amorphous hafnium zirconium aluminum oxide (Hf0.76Zr0.19Al0.05O1.975) by ML-r2SCAN+rVV10 (remark: a learned potential made the glass) → density 8.52 g/cm³
amorphous La91Si9 oxynitride with 42% N by ML-r2SCAN+rVV10 (remark: a learned potential made the glass) → density 6.00 g/cm³
amorphous As-Se-Ge (44 at.% Se and 4 at.% Ge, balance As) by ML-r2SCAN+rVV10 (remark: a learned potential made the glass) → density 4.47 g/cm³
amorphous Te-P-Ge (35 at.% P and 24 at.% Ge, balance Te) by ML-r2SCAN+rVV10 (remark: a learned potential made the glass) → density 4.64 g/cm³
amorphous yttrium bismuth silicon oxide (Bi/(Y+Bi+Si) = 0.32, Si/(Y+Bi+Si) = 0.09) by ML-r2SCAN+rVV10 (remark: a learned potential made the glass) → density 6.26 g/cm³
amorphous Au-Mo-B (24 at.% Mo and 16 at.% B, balance Au) by ML-r²SCAN (remark: a learned potential made the glass) → density 14.14 g/cm³
amorphous calcium aluminum scandium oxide (Al/(Ca+Al+Sc) = 0.38, Sc/(Ca+Al+Sc) = 0.16) by ML-r2SCAN+rVV10 (remark: a learned potential made the glass) → density 3.08 g/cm³
amorphous Hf78Nb15Bi7 oxide by ML-r2SCAN+rVV10 (remark: a learned potential made the glass) → density 8.65 g/cm³